Surrogate-model predictions

When TiAl(101)/X1 oxyorthosilicate-structured La2SiO5(100) is calculated with estimated r²SCAN+rVV10 (remark: this method failed a lab check: a work of adhesion's change between two substrates), the work of separation is 1.39 J/m².

When Cmcm CrB(010) on Fm-3m Cs2ZrCl6(100) is calculated with estimated r²SCAN+rVV10 (remark: this method failed a lab check: work of separation), the work of separation is 0.22 J/m².

We ran estimated r²SCAN+rVV10 on trigonal Sc2C(0001) deposited on tetragonal V8N(100) and found that its work of separation is 3.22 J/m².

When hexagonal Cd(10-10) deposited on rhombohedral Ba3As2O8(0001) is calculated with estimated r²SCAN+rVV10 (remark: this method failed a lab check: work of separation), the work of separation is 0.41 J/m².

We ran estimated r²SCAN+rVV10 on CoAl(110) on TaN(001) (rock salt structure) (remark: this method has passed no lab check, and failed one on pairs that react) and found that its work of separation is 3.14 J/m².

When Pm-3m TmMg(100) on R-3 MgTiO3(0001) is calculated with estimated r²SCAN+rVV10 (remark: this method failed a lab check: work of separation), the work of separation is 2.12 J/m².

When orthorhombic HfSi(210) deposited on cubic Dy2O3(110) is calculated with estimated r²SCAN+rVV10 (remark: this method failed a lab check: work of separation), the work of separation is 1.37 J/m².

When cubic MgPd(110) deposited on cubic SrN2O6(110) is calculated with estimated r²SCAN+rVV10 (remark: this method failed a lab check: work of separation), the work of separation is 0.59 J/m².

We ran estimated r²SCAN+rVV10 on γ′-Cu3Al(100) deposited on TiSi2(111) [Fddd] and found that its work of separation is 2.5 J/m².

When cubic InP(110) deposited on trigonal CaMg2Bi2(0001) is calculated with estimated r²SCAN+rVV10, the work of separation is 0.87 J/m².

When tetragonal TiAlN2(001) [rock salt (100)] deposited on orthorhombic Cu3Sn(001) is calculated with estimated r²SCAN+rVV10, the work of separation is 1.61 J/m².

We ran estimated r²SCAN+rVV10 on rhombohedral NiS(11-20) deposited on hexagonal Be(0001) and found that its work of separation is 1.89 J/m².

When orthorhombic Sr2SnS4(010) deposited on spinel ZnAl2S4(110) is calculated with estimated r²SCAN+rVV10, the work of separation is 0.79 J/m².

When Fm-3m NdSe(100) on Pmn21 Ag3PS4(100) is calculated with estimated r²SCAN+rVV10 (remark: this method failed a lab check: work of separation), the work of separation is 1.2 J/m².

We ran estimated r²SCAN+rVV10 on tetragonal HgI2(001) deposited on hexagonal Si3N4(11-20) and found that its work of separation is 0.46 J/m².

We ran estimated r²SCAN+rVV10 on cubic Pd3Sn(100) deposited on cubic LuMg(110) and found that its work of separation is 4.09 J/m².

When tetragonal K2UO4(001) deposited on tetragonal BaTiO3(100) is calculated with estimated r²SCAN+rVV10, the work of separation is 0.69 J/m².

We ran estimated r²SCAN+rVV10 on fcc Pb(111) deposited on B2 YAg(110) and found that its work of separation is 1.66 J/m².

We ran estimated r²SCAN+rVV10 on hexagonal InGaO3(0001) deposited on rhombohedral RbNdO2(10-14) and found that its work of separation is 1.31 J/m².

When Pm-3m VTc(110) on Fm-3m Li2Se(110) is calculated with estimated r²SCAN+rVV10 (remark: this method failed a lab check: work of separation), the work of separation is 1.56 J/m².

When hexagonal VP(10-10) deposited on cubic TaN(100) is calculated with estimated r²SCAN+rVV10, the work of separation is 2.34 J/m².

We ran estimated r²SCAN+rVV10 on hexagonal Sc5Ge3(0001) deposited on InSe(0001) [P-6m2] (remark: this method failed a lab check: work of separation) and found that its work of separation is 1.9 J/m².

We ran estimated r²SCAN+rVV10 on Ca(001)/SiO2(110) (rutile type) (remark: this method failed a lab check: a work of adhesion's change between two substrates) and found that its work of separation is 1.37 J/m².

We ran estimated r²SCAN+rVV10 on P63/mmc Ta3AlC2(0001) on I4/mmm WSi2(001) and found that its work of separation is 4.7 J/m².

When Pm-3m NbIr3(100) on Cmcm LaRh(111) is calculated with estimated r²SCAN+rVV10, the work of separation is 3.81 J/m².

When marcasite-type NiSb2(010) deposited on tetragonal Ba4Sb2O(101) is calculated with estimated r²SCAN+rVV10 (remark: this method failed a lab check: work of separation), the work of separation is 0.95 J/m².

We ran estimated r²SCAN+rVV10 on hexagonal Pt2Si3(0001) deposited on cubic ZnSe(111)B (remark: this method failed a lab check: work of separation) and found that its work of separation is 1.57 J/m².

When tetragonal Nb21S8(100) deposited on hexagonal ScAl3C3(0001) is calculated with estimated r²SCAN+rVV10 (remark: this method failed a lab check: work of separation), the work of separation is 2.78 J/m².

When cubic LaRu2(111) deposited on orthorhombic SrCaGe(001) is calculated with estimated r²SCAN+rVV10 (remark: this method failed a lab check: work of separation), the work of separation is 1.71 J/m².

When oP10-CrB4(100) deposited on cubic RuAl(110) is calculated with estimated r²SCAN+rVV10, the work of separation is 4.73 J/m².

We ran estimated r²SCAN+rVV10 on Cmcm ZrSi2(001) on Fm-3m ZrO2(111) (remark: this method failed a lab check: work of separation) and found that its work of separation is 1.2 J/m².

We ran estimated r²SCAN+rVV10 on hexagonal Ru7B3(10-10) deposited on cubic V3Sb(100) and found that its work of separation is 5.32 J/m².